Approximate values from a learned model for materials that may not exist (not first-principles results)

With ML-r²SCAN, we obtain for amorphous Si56Ta44 oxide (remark: a learned potential made the glass) an E_form of -2.92 eV atom⁻¹.

With ML-r²SCAN, we obtain for amorphous (SiO2)0.456(MgO)0.374(Al2O3)0.17 (remark: a learned potential made the glass) an E_form of -2.98 eV atom⁻¹.

With ML-r²SCAN, we obtain for amorphous (La2O3)0.471(SrO)0.279(SiO2)0.25 (remark: a learned potential made the glass) an E_form of -3.40 eV atom⁻¹.

With ML-r²SCAN, we obtain for amorphous (Al2O3)0.455(Ta2O5)0.364(TiO2)0.182 (remark: a learned potential made the glass) an E_form of -3.02 eV atom⁻¹.

Calculations on amorphous Ge36Si17Se47 (at.%) with ML-r2SCAN+D3 (remark: a learned potential made the glass) yield an E_form of -0.13 eV atom⁻¹.

Calculations on amorphous Si0.42Y0.3Al0.28O0.873N0.558 with ML-r²SCAN (remark: a learned potential made the glass) yield an E_form of -2.48 eV atom⁻¹.

With ML-r²SCAN, we obtain for amorphous (TiO2)0.62(SiO2)0.293(Sc2O3)0.087 (remark: a learned potential made the glass) an E_form of -3.02 eV atom⁻¹.

Calculations on amorphous Ge41Si12Se47 (at.%) with ML-r2SCAN+D3 (remark: a learned potential made the glass) yield an E_form of -0.13 eV atom⁻¹.

Calculations on amorphous (SiO2)0.519(Al2O3)0.259(Ta2O5)0.156(Y2O3)0.067 with ML-r²SCAN (remark: a learned potential made the glass) yield an E_form of -3.06 eV atom⁻¹.

With ML-r²SCAN, we obtain for amorphous (SiO2)0.506(Ta2O5)0.149(SrO)0.276(TiO2)0.069 (remark: a learned potential made the glass) an E_form of -3.07 eV atom⁻¹.

Calculations on amorphous Si0.49Y0.39Sr0.12O1.268N0.278 with ML-r²SCAN (remark: a learned potential made the glass) yield an E_form of -2.98 eV atom⁻¹.

With ML-r²SCAN, we obtain for amorphous Te0.71La0.29O1.067N0.525 (remark: a learned potential made the glass) an E_form of -1.55 eV atom⁻¹.

With ML-r2SCAN+D3, we obtain for amorphous Si22Sb10Te57Se11 (remark: a learned potential made the glass) an E_form of -0.04 eV atom⁻¹.

Calculations on amorphous Sb59Al33Ta8 oxynitride with 35% N with ML-r²SCAN (remark: a learned potential made the glass) yield an E_form of -1.63 eV atom⁻¹.

Calculations on amorphous Ge14Se86 (at.%) with ML-r2SCAN+D3 (remark: a learned potential made the glass) yield an E_form of -0.03 eV atom⁻¹.

Calculations on amorphous (Al2O3)0.282(MgO)0.449(SiO2)0.269 with ML-r²SCAN (remark: a learned potential made the glass) yield an E_form of -3.01 eV atom⁻¹.

With ML-r²SCAN, we obtain for amorphous (Al2O3)0.417(La2O3)0.25(SiO2)0.2(TiO2)0.133 (remark: a learned potential made the glass) an E_form of -3.33 eV atom⁻¹.

With ML-r2SCAN+D3, we obtain for amorphous Ga6As42Se24S28 (at.%) (remark: a learned potential made the glass) an E_form of -0.11 eV atom⁻¹.

Calculations on amorphous Se75Sr17La8 oxide with ML-r²SCAN (remark: a learned potential made the glass) yield an E_form of -1.88 eV atom⁻¹.

With ML-r²SCAN, we obtain for amorphous (Al2O3)0.265(Y2O3)0.206(SiO2)0.397(TiO2)0.132 (remark: a learned potential made the glass) an E_form of -3.28 eV atom⁻¹.

With ML-r²SCAN, we obtain for amorphous (Al2O3)0.542(SiO2)0.333(Sc2O3)0.125 (remark: a learned potential made the glass) an E_form of -3.17 eV atom⁻¹.

Calculations on amorphous Ga26Te28Se46 (at.%) with ML-r2SCAN+D3 (remark: a learned potential made the glass) yield an E_form of -0.31 eV atom⁻¹.

Calculations on amorphous Si12As15Se73 (at.%) with ML-r2SCAN+D3 (remark: a learned potential made the glass) yield an E_form of -0.12 eV atom⁻¹.

With ML-r2SCAN+D3, we obtain for amorphous Ge13As26S61 (at.%) (remark: a learned potential made the glass) an E_form of -0.15 eV atom⁻¹.